Estimates for ideal, clean interfaces

surrogate r2SCAN+rVV10 gives Pm-3m RuAl(100) on I4/mmm Rb2CaH4(001) (remark: this method failed a lab check: work of separation) a work of separation of 1.33 J/m².
surrogate r2SCAN+rVV10 gives Zr₂Se(010) (Pnnm) with a Nb₃Au(111) (Pm-3n) overlayer a work of separation of 3.11 J/m².
surrogate r2SCAN+rVV10 predicts that NiSi(001) (Pnma) with a TbZn(111) (Pm-3m) overlayer has a work of separation of 3.18 J/m².
surrogate r2SCAN+rVV10 gives VIr₃(110) (Pm-3m) with an YSi₂(11-20) (P6/mmm) overlayer a work of separation of 4.03 J/m².